AgIn5Sn intermetallic (C2/c) was studied in ML-r2SCAN, where its predicted band gap equals 0.00 eV. Within ML-r2SCAN with HSE06 band edges, the ZrRuSi–β-Ga2O3(001) interface (remark: this method failed a lab check) is found to have an Ec − EF at the interface of 0.01 eV. CuZn(SO4)2 (Pm) (300 K) was studied in ML-r2SCAN, where its kL (no isotope scattering) equals 2.03 W m⁻¹ K⁻¹. Y3Pd12Bi intermetallic (P4/mmm) was studied in ML-r2SCAN, where its ΔHf equals -0.72 eV/atom. Within ML-r2SCAN+U, Fe4SiO6 (Pnma) is found to have a predicted band gap of 2.02 eV. HfTiMoPt intermetallic (F-43m) was studied in ML-r2SCAN, where its plasma energy ħω_p equals 3.00 eV. Within an ML model of a dielectric-dependent hybrid + SOC, LaScO3/BaSnO3 on KTa0.5Nb0.5O3(001) (remark: this method failed a lab check) is found to have a conduction band offset ΔEc (positive if lower in LaScO3) of -3.27 eV. Within ML-r2SCAN+rVV10, amorphous Al61Hf30Zr9 oxide (remark: a learned potential made the glass) is found to have a mass per unit volume of 5.71 g cm⁻³.